As a reference point, LuNi0.97Co0.03Sb has an ML-estimated transverse sound velocity of 2.52 km/s.